Neural-network predictions:

ML-DFT-HSE06 run on Sr6Os3O14 (P3, #143) finished: estimated energy band gap = 1.29 eV
ML-r2SCAN+rVV10 with HSE06 band edges run on zabuyelite-type Li2CO3 (001) with a Hf (0001) overlayer finished: n-type Schottky barrier = 2.55 eV
ML-r2SCAN+rVV10 with HSE06 band edges run on TiS2–ML SnSe2 interface (remark: this method failed a lab check) finished: n-type Schottky barrier = 0.75 eV
ML-DFT-r2SCAN run on largely disordered W3Rh gate on amorphous ZrO2, interfacial oxygen 2 nm⁻² (remark: a learned potential made the glass; this method failed a lab check) finished: WF_eff = 4.19 eV
ML-DFT-r2SCAN run on palladium containing dissolved cadmium at 550 kelvin finished: grain boundary segregation free energy = -0.15 eV
ML-RPBE run on Y3Ru3Zn (Cmcm, #63), (130)-oriented surface finished: adsorption energy of COOH calculated with the RPBE functional = -2.07 eV
ML-r2SCAN+rVV10 with HSE06 band edges run on monolayer WSi2N4 on ZrN(100) (remark: this method failed a lab check) finished: n-type Schottky barrier = -0.05 eV
ML-DFT-r2SCAN run on Hf9GaFe3Sb2P18 (P1, #1) finished: average linear thermal expansivity at room temperature = 8.6 ppm/°C